Li9Lu9Hf4Ge2Te6O48 (P-1) was studied in ML-HSE, where its ion-clamped dielectric constant equals 3.58.

SrPd(SeO3)2 (C2/c, no. 15) was studied in ML-r²SCAN, where its ion-clamped dielectric constant equals 3.73.

Pa4Ag4Te3Se9 (C2/m, no. 12) was studied in ML-r²SCAN, where its r2SCAN electronic dielectric constant equals 11.7.

Within ML-r²SCAN, Al3AsO3 (R3m) is found to have a r2SCAN electronic dielectric constant of 4.50.